## Hg0.5Zn0.5Te/CdTe on MgTe(110)
ML-HSE06 + SOC results
remark: this method failed a lab check
CBM of CdTe relative to Hg0.5Zn0.5Te: 0.55 eV

## InGaSb (In content 31.25%)/AlSb, coherently strained to (001)-oriented InP
ML-HSE06 + SOC results
remark: this method failed a lab check
CBM of AlSb relative to In0.3125Ga0.6875Sb: 0.14 eV

## Hg0.375Zn0.625S0.9375Se0.0625/GaAs, coherently strained to (110)-oriented GaAs
ML-HSE06 + SOC results
remark: this method failed a lab check
CBM of GaAs relative to Hg0.375Zn0.625S0.9375Se0.0625: 0.58 eV

## CdS0.8125Te0.1875/In0.625Ga0.375As on InP(001)
ML-HSE06 + SOC results
remark: this method failed a lab check
CBM of In0.625Ga0.375As relative to CdS0.8125Te0.1875: -0.18 eV

## GeSn (Sn content 6.25%)/Si0.78125Ge0.1875Sn0.03125, coherently strained to (110)-oriented Si
ML-HSE06 + SOC results
remark: this method failed a lab check
CBM of Si0.78125Ge0.1875Sn0.03125 relative to Ge0.9375Sn0.0625: 0.00 eV

## In0.875Al0.125As0.6875P0.3125/InAlP (In content 50%), coherently strained to (001)-oriented InP
ML-HSE06 + SOC results
remark: this method failed a lab check
CBM of In0.5Al0.5P relative to In0.875Al0.125As0.6875P0.3125: 0.47 eV

## Ge/In0.5Ga0.5As0.9375P0.0625, coherently strained to (110)-oriented GaAs
ML-HSE06 + SOC results
remark: this method failed a lab check
CBM of In0.5Ga0.5As0.9375P0.0625 relative to Ge: -0.21 eV

## GaAsSb (Sb content 37.5%)/AlSb, coherently strained to (001)-oriented InAs
ML-HSE06 + SOC results
remark: this method failed a lab check
CBM of AlSb relative to GaAs0.625Sb0.375: 0.95 eV

## InGaAs (In content 50%)/In0.1875Al0.8125As0.4375P0.5625, coherently strained to (001)-oriented InP
ML-HSE06 + SOC results
remark: this method failed a lab check
CBM of In0.1875Al0.8125As0.4375P0.5625 relative to In0.5Ga0.5As: 0.51 eV

## Al0.25Ga0.75Sb/GaSb on InAs(001)
ML-HSE06 + SOC results
remark: this method failed a lab check
CBM of GaSb relative to Al0.25Ga0.75Sb: -0.19 eV

## In0.0625Ga0.9375As0.75Sb0.25/In0.375Ga0.625As on GaSb(001)
ML-HSE06 + SOC results
remark: this method failed a lab check
CBM of In0.375Ga0.625As relative to In0.0625Ga0.9375As0.75Sb0.25: -0.16 eV

## SiGe (Ge content 28.125%)/Ge, coherently strained to (110)-oriented Ge
ML-HSE06 + SOC results
remark: this method failed a lab check
CBM of Ge relative to Si0.71875Ge0.28125: 0.29 eV